# ML estimates for possibly hypothetical materials

ML-DFT (r2SCAN) predicts that Mn<sub>2</sub>CuSi<sub>2</sub> [P4/mbm] has an elastic tensor component C<sub>66</sub> of 89.1 GPa. ML-DFT (r2SCAN) predicts that Pd<sub>5</sub>Si<sub>2</sub>F<sub>2</sub> [I4/mmm] has an elastic tensor component C<sub>66</sub> of 50.1 GPa.